## amorphous W72Ta19Ge9
ML-DFT (r2SCAN) results
remark: a learned potential made the glass
formation energy per atom: 0.31 eV per atom

## a-W₅₃H₄₇ (density 1.683 g/cm³)
ML-r2SCAN+rVV10 results
remark: a learned potential made the glass
formation energy per atom: 0.33 eV per atom